- Ba₂SrWN₄ (011) [No. 70], from the bulk band edges: ML-HSE06 hybrid DFT ionization potential 2.47 eV
- Ba₂GeO₄ (001) [No. 62], from the bulk band edges: ML-r2SCAN+U ionization potential 4.61 eV
- Ba₃Ni₂O₅ (021) [No. 17], from the bulk band edges: ML-HSE06 hybrid DFT ionization potential 4.35 eV
- Rb₂TaSbO₆ (110) [No. 225], from the bulk band edges: ML-r2SCAN meta-GGA ionization potential 6.93 eV